Machine-learning estimates, not calculations

Task: estimate the surrogate r2SCAN+rVV10 result for Y(0001) on LiCl(110) (rock salt structure) (remark: this method failed a lab check: a work of adhesion's change between two substrates).
Answer: W_sep 0.73 J m⁻²

Task: estimate the surrogate r2SCAN+rVV10 result for ScRh₃ (111) [Pm-3m]/Ca₂SnO₄ (010) [Pbam] (remark: this method failed a lab check: work of separation).
Answer: W_sep 2.55 J m⁻²

Task: estimate the surrogate r2SCAN+rVV10 result for Nd₂O₃ (0001) [P-3m1]/YCuS₂ (001) [Pnma].
Answer: W_sep 0.67 J m⁻²

Q: What does surrogate r2SCAN+rVV10 give for Ti₃InN (110) [Pm-3m]/BaTiO₃ (110) [P4mm] (remark: this method failed a lab check: work of separation)?
A: The W_sep is 3.05 J m⁻².

Task: estimate the surrogate r2SCAN+rVV10 result for Ce (111) bonded to RuB₂ (210) (remark: this method has passed no lab check, and failed one on pairs that react).
Answer: W_sep 3.69 J m⁻²

Q: What does surrogate r2SCAN+rVV10 give for PdSb₂ (111) [Pa-3]/Ti₃AlC₂ (0001) [P6₃/mmc]?
A: The W_sep is 3.37 J m⁻².

Task: estimate the surrogate r2SCAN+rVV10 result for Li₂AgSb (110) [F-43m]/NiF₂ (110) [P4₂/mnm].
Answer: W_sep 1.21 J m⁻²

Q: What does surrogate r2SCAN+rVV10 give for ScAl₃ (100) [Pm-3m]/BaZrO₃ (100) [Pm-3m] (remark: this method failed a lab check: work of separation)?
A: The W_sep is 1.96 J m⁻².

Q: What does surrogate r2SCAN+rVV10 give for Nb₃Si₂ (100) [P4/mbm]/SrGd₂O₄ (001) [Pnma] (remark: this method failed a lab check: work of separation)?
A: The W_sep is 2.01 J m⁻².

Task: estimate the surrogate r2SCAN+rVV10 result for V₅Si₃ (100) [I4/mcm]/FeF₂ (001) [P4₂/mnm] (remark: this method failed a lab check: work of separation).
Answer: W_sep 2.75 J m⁻²

Q: What does surrogate r2SCAN+rVV10 give for Cmmm Nb5B6(010) on Pmmm KAuO2(011) (remark: this method failed a lab check: work of separation)?
A: The W_sep is 4.55 J m⁻².

Q: What does surrogate r2SCAN+rVV10 give for K₃AuO (100) [Pm-3m]/GeAsSe (001) [Pnna]?
A: The W_sep is 0.47 J m⁻².